{"formula": "Rh/SiGe (100) contact", "xc": "ML-r2SCAN", "γ_int [J/m2]": -3.16}
{"formula": "BL SnSe", "xc": "ML-r2SCAN+rVV10", "remark": "this method failed a lab check", "ideal work of separation [J/m2]": 0.494}
{"formula": "Ag8Au23ReTe32", "sg": "#16", "xc": "ML-r2SCAN+rVV10", "shear modulus G [GPa]": 12.4}
{"formula": "Zr2TiVTe2", "sg": "#2", "xc": "ML-r2SCAN+D4", "estimated band-gap energy [eV]": 0.00}